At the ML-DFT (r2SCAN) level, LaTi2Pt2 (space group I4/mmm) shows a cohesive energy of 5.93 eV atom⁻¹.
According to ML-DFT (r2SCAN), Cu2 F7 In1 O1 Zn1 (space group C2/c, #15) has a cohesive energy of 3.86 eV atom⁻¹.
At the ML-DFT (r2SCAN) level, H1 Ir2 Ni1 Sc7 (space group Cmc2_1, #36) shows a cohesive energy of 5.14 eV atom⁻¹.
According to ML-DFT (r2SCAN), Co4 Hf3 Zr1 (space group P4/mmm, #123) has a cohesive energy of 5.88 eV atom⁻¹.
At the ML-r2SCAN+rVV10 level, Se6 Sn1 Ti2 (space group P-3m1, #164) shows a cohesive energy of 4.24 eV atom⁻¹.
According to ML-DFT (r2SCAN), Al1 Ba2 Pt2 (space group Immm, #71) has a cohesive energy of 4.63 eV atom⁻¹.
At the ML-DFT (r2SCAN) level, Cl6 Hf1 Mg2 (space group Immm, #71) shows a cohesive energy of 3.88 eV atom⁻¹.
At the ML-DFT (r2SCAN) level, Ni4 Pd3 Ti2 (space group P-3m1, #164) shows a cohesive energy of 4.87 eV atom⁻¹.
According to ML-r2SCAN+rVV10, Ba1 Ge1 S3 (space group Cmcm, #63) has a cohesive energy of 4.36 eV atom⁻¹.
According to ML-DFT (r2SCAN), SrLa3P8Pd8 (space group P4/nmm) has a cohesive energy of 4.73 eV atom⁻¹.
At the ML-DFT (r2SCAN) level, Pd8Zn2Si (space group C2/m) shows a cohesive energy of 4.12 eV atom⁻¹.
According to ML-r2SCAN+rVV10, C36H24F4N2O8 (space group P-1, #2) has a cohesive energy of 5.31 eV atom⁻¹.
At the ML-DFT (r2SCAN) level, Cu4 Mg1 O3 (space group P2, #3) shows a cohesive energy of 4.27 eV atom⁻¹.
According to ML-DFT (r2SCAN), Ca6 Cu1 Ti1 (space group R-3, #148) has a cohesive energy of 2.54 eV atom⁻¹.
At the ML-DFT (r2SCAN) level, Ba1 I1 In1 O6 (space group P312, #149) shows a cohesive energy of 4.01 eV atom⁻¹.
According to ML-r2SCAN+rVV10, Cr1 Ge1 In1 S4 (space group P2_1, #4) has a cohesive energy of 3.89 eV atom⁻¹.